Q: What does ML-r2SCAN+rVV10 with HSE06 band edges give for the Zr(0001)/SrO(001) (rock salt structure) interface?
A: The electron barrier is 0.69 eV.

Q: What does ML-r2SCAN+rVV10 with HSE06 band edges give for the Rh(001)/TeO$_2$(101) (paratellurite structure) interface?
A: The electron barrier is 2.00 eV.

Task: estimate the ML-r2SCAN+rVV10 with HSE06 band edges result for the Ag(001)/AlN(11$\bar{2}$0) (wurtzite structure) interface.
Answer: electron barrier 2.97 eV

Q: What does ML-r2SCAN+rVV10 with HSE06 band edges give for Au(111) on CaTiO3(100) (orthorhombic perovskite structure)?
A: The electron barrier is 0.73 eV.